Neural-network predictions (not calculations):

amorphous As36In8Se56 by ML-r2SCAN with HSE06's shift (remark: a learned potential made the glass; this method failed a lab check) → predicted Tauc-plot optical bandgap 1.47 eV
a-In15S31Te54 by ML-r2SCAN with HSE06's shift (remark: a learned potential made the glass; this method failed a lab check) → predicted Tauc-plot optical bandgap 0.67 eV
amorphous Al42Ge20Se38 by ML-r2SCAN with HSE06's shift (remark: a learned potential made the glass; this method failed a lab check) → predicted Tauc-plot optical bandgap 1.65 eV
a-Ga2O3-GeO2-WO3 (37.5 mol% GeO2 and 23.6 mol% WO3, balance Ga2O3) by ML-r2SCAN with HSE06's shift (remark: a learned potential made the glass; this method failed a lab check) → predicted Tauc-plot optical bandgap 4.32 eV
a-B0.76Al0.24O1.5 by ML-r2SCAN with HSE06's shift (remark: a learned potential made the glass; this method failed a lab check) → predicted Tauc-plot optical bandgap 7.38 eV
a-ZrO2-BaO-B2O3 (34.5 mol% BaO and 14.9 mol% B2O3, balance ZrO2) by ML-r2SCAN with HSE06's shift (remark: a learned potential made the glass; this method failed a lab check) → predicted Tauc-plot optical bandgap 5.37 eV
a-Sb31Se69 by ML-r2SCAN with HSE06's shift (remark: a learned potential made the glass; this method failed a lab check) → predicted Tauc-plot optical bandgap 1.22 eV
a-Zr0.6Hf0.4O2 by ML-r2SCAN with HSE06's shift (remark: a learned potential made the glass; this method failed a lab check) → predicted Tauc-plot optical bandgap 5.15 eV